Al3 C3 Mn1 in #160, (01-12)-oriented surface by ML-DFT (r2SCAN) -> WF 4.20 eV
Al<sub>x</sub>Ga<sub>1−x</sub>As (x = 0.125)/ZnSe<sub>1−x</sub>Te<sub>x</sub> (x = 0.25) heterostructure on GaAs(110) by ML-HSE06 + spin-orbit coupling (remark: this method failed a lab check) -> conduction band offset of ZnSe<sub>0.75</sub>Te<sub>0.25</sub> with respect to Al<sub>0.125</sub>Ga<sub>0.875</sub>As 0.08 eV
Au1 Cu2 Te6 Y3 in #157, (21-30)-oriented surface, from the bulk band edges by ML-hybrid DFT (HSE06) -> ionization energy 4.96 eV
Ga-Ge-Sb metallic glass (24 at.% Ge and 3 at.% Sb, balance Ga) by ML-r2SCAN+rVV10 (remark: a learned potential made the glass) -> formation energy per atom (E<sub>form</sub>) 0.16 eV per atom
YNC2 in P4/nmm, neutral N vacancy, N-rich by ML-DFT (r2SCAN) -> E<sub>form</sub> 2.97 eV
S4 Sn1 Y2 in #227 by ML-r2SCAN+rVV10 -> effective hole mass 0.64 mₑ
Bi2 Ca1 O4 in #135, (1 1 0)-oriented surface by ML-DFT (r2SCAN) -> ionization energy 5.51 eV
aluminum phosphide/In<sub>0.375</sub>Al<sub>0.4375</sub>Ga<sub>0.1875</sub>P heterostructure on InP(110) by ML-HSE06 + spin-orbit coupling (remark: this method failed a lab check) -> valence band offset of AlP with respect to In<sub>0.375</sub>Al<sub>0.4375</sub>Ga<sub>0.1875</sub>P -0.16 eV